Machine-learning estimates for possibly hypothetical materials.

Crystal & Symmetry & System & Functional & Remark & Result \\
\hline
V2Ga5/ZnS(001) interface & - & - & ML-r2SCAN & - & interface energy 1.00 J/m² \\
amorphous Ni55Nb35Si6Zr4 oxide & - & - & ML-r2SCAN+rVV10 & a learned potential made the glass & Young's modulus 93 GPa \\
F in hcp Co at 850 K & - & - & ML-r2SCAN & - & free energy of segregation to grain boundaries -1.10 eV \\
orthorhombic VCrRu & Amm2, #38 & - & ML-r2SCAN & - & estimated band gap 0.00 eV \\
I41/amd ZrSiO4(100) on Pnma Ca2Si(011), fit 3 & - & - & ML-r2SCAN+rVV10 with HSE06 band edges & - & valence offset (film less substrate) -5.30 eV \\
Hf/3C-SiC(110) interface & - & - & ML-r2SCAN & - & interface energy 0.55 J/m² \\
rhombohedral Bi2Te2S & R-3m, #166 & Sn on the Bi site & ML-DD-RSH-CAM & further charges may be stable & transition level above valence band (0/-1) 0.18 eV \\
tetragonal Ca2Pt7GaP3 & I-4m2, #119 & - & ML-r2SCAN & - & bulk modulus 164 GPa \\
GaSn3C3N & Pm & - & ML-r2SCAN & - & static dielectric constant 13.4 \\
tetragonal ordered HfGa0.5Al0.5 (001) & P4/mmm, #123 & - & ML-PBEsol & - & work function 4.38 eV \\
monoclinic Rb2ScPuSe4 (100) & P2/m, #10 & - & ML-r2SCAN+rVV10 & - & ionization potential 2.53 eV \\
tetragonal V6FeRu & I4/mmm, #139 & - & ML-r2SCAN & - & plasma frequency 4.54 eV \\
InGaAs (In fraction 0.9375)–GaAsSb (Sb fraction 0.5) heterointerface on InP(001) & - & - & ML-HSE06 with spin–orbit coupling & this method failed a lab check & electron barrier from the first layer into the second 0.64 eV \\
Hf2TaRu & P4/mmm & - & ML-r2SCAN & - & formation energy -0.36 eV per atom \\
MoRh4Mn & P4/mmm & - & ML-r2SCAN & - & estimated band gap 0.00 eV \\
rhombohedral BaSrInAg5Se3 & R-3m, #166 & - & ML-r2SCAN & - & estimated band gap 0.00 eV \\
KHgF3 & Pm-3m & K migration by the vacancy mechanism, charge: 1, path: the easiest & ML-HSE06 on a learned potential's paths & - & migration barrier 0.59 eV \\
rhombohedral Na6Ca9SnAs3Cl17 & R-3m, #166 & - & ML-r2SCAN+rVV10 & - & mean electron effective mass 0.77 electron masses \\
orthorhombic SrNiF4 & Cmc21, #36 & neutral Ni vacancy, Ni-rich & ML-r2SCAN+U & - & formation energy 5.81 eV \\
Si0.73Al0.27OxNy glass (N/(N+O) = 0.24) & - & - & ML-r2SCAN+rVV10 & a learned potential made the glass & Young's modulus 121 GPa \\
monoclinic MgGeAsP & Cc, #9 & Cu on the Mg site, at the chemical potential limit most favorable to the defect & ML-r2SCAN with HSE06 band edges & further charges may be stable & formation energy with Fermi level in mid gap 0.62 eV \\
Ga0.57Ta0.34Lu0.09O1.84 glass & - & - & ML-r2SCAN+rVV10 & a learned potential made the glass & Young's modulus 96 GPa \\
triclinic C20Cu8NiS12 & P-1, #2 & - & ML-HSE06 & - & estimated band gap 0.00 eV \\
Mg2HgZn2S5 & I-4m2 & (001) surface & ML-r2SCAN+rVV10 & - & surface energy 0.64 J/m² \\
HfW3(PO4)6 & R3 & - & ML-r2SCAN & - & estimated band gap 0.52 eV \\
Ti3Al3C5 & P63/mmc & Al and Ti on each other's sites, charge: 0 & ML-r2SCAN & - & energy to exchange two nearby atoms 1.84 eV \\
cubic zirconium (Zr) & Im-3m, #229 & dilute Pd impurity & ML-r2SCAN & - & heat of solution from its element -0.89 eV \\
tetragonal ordered Na0.6Li0.4Ti5O4 & P42/mmc, #131 & - & ML-r2SCAN & - & formation energy -2.30 eV per atom \\
Cu(111) on Hf-ended SrHfO3(010) (orthorhombic perovskite structure) & - & - & ML-r2SCAN+rVV10 & this method failed a lab check & work of separation 1.17 J/m² \\
Ta2Nb4N3 & Cm & - & ML-r2SCAN & - & estimated band gap 0.00 eV \\
monoclinic ordered MgSnAs1.5P0.5 & C2, #5 & Ge on the P site & ML-HSE06 & further charges may be stable & transition level above valence band (0/-1) 0.61 eV \\
monoclinic ordered Cs1.5Na0.5WO4 & C2/c, #15 & - & ML-r2SCAN & without LO-TO splitting & highest zone-center phonon frequency 938 cm⁻¹ \\